Machine-learning estimates, not calculations

estimated r2SCAN+rVV10 run on film of β-W(100) on MgSiN2(100) (remark: this method failed a lab check: work of separation) finished: work of separation W_sep = 2.96 J m⁻²
estimated r2SCAN+rVV10 run on F-43m CdS(110) on P21/c Ca3WO6(10-1) finished: work of separation W_sep = 1.04 J m⁻²
estimated r2SCAN+rVV10 run on film of MgSc2S4(100) on KLaO2(10-14) finished: work of separation W_sep = 1.06 J m⁻²
estimated r2SCAN+rVV10 run on film of WTe2(001) on Ta2N(11-2-1) finished: work of separation W_sep = 1.21 J m⁻²
estimated r2SCAN+rVV10 run on Fm-3m Co2FeAl(111) on Fd-3m LuIr2(111) finished: work of separation W_sep = 4.16 J m⁻²
estimated r2SCAN+rVV10 run on film of Hf3Al3C5(0001) on TbZn(111) finished: work of separation W_sep = 2.67 J m⁻²
estimated r2SCAN+rVV10 run on film of HoRh(110) on Rb2PtCl6(110) (remark: this method failed a lab check: work of separation) finished: work of separation W_sep = 1.85 J m⁻²
estimated r2SCAN+rVV10 run on film of TaAs(001) on Bi2GeO5(100) (remark: this method failed a lab check: work of separation) finished: work of separation W_sep = 3.51 J m⁻²